Surrogate-model predictions

surrogate HSE06 predicts that N on O's site next to interstitial F in HfZrO4 in Pc (an ordered alloy) (remark: shallow levels aren't counted) has a ε(+3/+2) above the valence band maximum of 1.59 eV.
ML-HSE06 gives a C_i interstitial beside Ag replacing a C atom in cubic diamond (C) a complex binding energy, Ag_C(+1) + C_i(+1) → Ag_C–C_i(+2) of 5.38 eV.